compound	space group	theory	work function [eV]
tetragonal PtLa₂Ge₂(112) slab	I4₁/amd, #141	ML-DFT (r2SCAN)	3.29
tetragonal In₂GeS(001) slab	I4₁/amd, #141	ML-DFT (r2SCAN)	4.34
hexagonal HfYB₄(112̄4) slab	P6/mmm, #191	ML-DFT (r2SCAN)	3.36
rhombohedral Sn₇Mg₂As₂Te₈(0001) slab	R3̄m, #166	ML-DFT (r2SCAN)	5.58